Estimates from a network trained on simulations for real and hypothetical materials (not simulated directly)

At the ML-HSE06 + SOC level, the Zn0.3125Mg0.6875Se0.3125Te0.6875/Hg0.125Cd0.6875Mg0.1875Se heterojunction, strained to InAs (001) (remark: this method failed a lab check) shows a ΔEv (Zn0.3125Mg0.6875Se0.3125Te0.6875 relative to Hg0.125Cd0.6875Mg0.1875Se) of 0.33 eV.

According to an ML model of the study of a defect (r2SCAN, against HSE06's band edges), Mn on the P site in BeP2 (space group C2/c) (remark: further charges may be stable) has a ΔEf of the defect at midgap under optimal growth conditions for its formation of 2.87 eV.

According to ML-r2SCAN meta-GGA, Mg2MnO4 (space group P4122) has an electron effective mass m* of 5.4 mₑ.

At the ML-RPBE level, FrPtTeO6 (10-11) (space group P312) shows a RPBE Ead(CO) of -1.02 eV.